Output of a DFT surrogate for known or invented materials (not first-principles results):

1. SrSiN2 in Cmce, (101) surface: ML-RPBE adsorption energy of N by RPBE 1.40 eV
2. BiRu2O5 in P4/mmm, (112) surface: ML-BEEF-vdW, on RPBE's structures adsorption energy of H by BEEF-vdW -0.77 eV